Surrogate-model predictions for real and hypothetical materials (not first-principles results).

Dy(SeO3)I [Pnma]; ML-r²SCAN shifted to the HSE06 gap; Abbe value: 27.5
SrLaBiB2O7 [P-1]; ML-r²SCAN shifted to the HSE06 gap+SOC; Abbe value: 26.2
SnCu3Rb2F12 [P2_1/c, monoclinic]; ML-r²SCAN shifted to the HSE06 gap; Abbe value: 57.8
P6H22C5I2N5Cl2 [P-1, triclinic]; ML-r²SCAN+rVV10 shifted to the HSE06 gap; Abbe value: 23.3